Every entry in this file is a machine-learned estimate of what the listed functional would return, not a calculated or measured result. Some random noise has been added.

For the Sb(0001)-on-wurtzite-type AlN(11-20) interface carrying F at 8.4 atoms per nm² (remark: not checked against measurements), the work of separation after relaxation at the ML-r2SCAN level of theory is 0.15 J/m².
Evaluating the pair dissociation energy (energy needed to split the neutral pair into isolated neutral defects) for one Se atom in place of a host As atom with one Zr atom in an interstitial position as its nearest neighbour in zinc-blende BAs with ML-HSE06 gives 1.10 eV.
The predicted defect-defect binding energy for Au at a site normally held by Si as a nearest neighbour of Na occupying one Si site in SiGe (remark: all defects neutral), using ML-HSE06, is 0.7 eV.
Here the energy of segregation (dopant at the optimal interface site minus dopant in the semiconductor) for Mg at a site normally held by Si placed at the amorphous Ga0.9Al0.1O1.5-on-Si(001) interface (remark: an idealized interface; a learned potential made the glass) is given by ML-r2SCAN as -0.3 eV.
The work of separation (relaxed separated slabs minus the joined interface, per unit area, with the impurity on its preferred side) for a layer of CuAu(101) on a substrate of TiSi2(010) (C49 structure) with O at a dose of 5.6e14 cm^-2 sandwiched between them (remark: not checked against measurements), according to ML-r2SCAN, is 1.3 J/m².
We report the ML-r2SCAN dopant segregation energy (best interface site relative to the semiconductor interior, negative if the interface is preferred) for Bi at a site normally held by Si at the Y5Sn3/Si(001) interface (remark: an idealized interface) as -1.2 eV.
This section concerns an overlayer of Mg(0001) on B-ended aluminium diboride-type ScB2(11-21) with 7.2e14 Cl atoms per square centimetre at the buried interface (remark: not checked against measurements), whose relaxed separation work in ML-r2SCAN is 1.8 J/m².
The ML-HSE06 prediction for the pair dissociation energy (energy needed to split the neutral pair into isolated neutral defects) of a single vanadium interstitial immediately neighbouring Mn occupying one Zn site in ZnO is 2.53 eV.
